crystal, theory, remark, hole barrier from the first layer into the second layer [eV]
β-Al0.75Ga1.25O3/β-Al1.5Ga0.5O3 grown on β-In0.25Ga1.75O3(−201), an ML model of a dielectric-dependent hybrid+SOC, this method failed a lab check, 0.25
β-Al0.75Ga1.25O3/β-Al1.25In0.5Ga0.25O3 grown on β-Ga2O3(010), an ML model of a dielectric-dependent hybrid+SOC, this method failed a lab check, 0.17
SrSnO3/KTa0.5Nb0.5O3 grown on SrTiO3(001), an ML model of a dielectric-dependent hybrid+SOC, this method failed a lab check, -0.49
Y0.5Bi0.5LuO3/SrZrO3 grown on SrTiO3(001), an ML model of a dielectric-dependent hybrid+SOC, this method failed a lab check, 1.64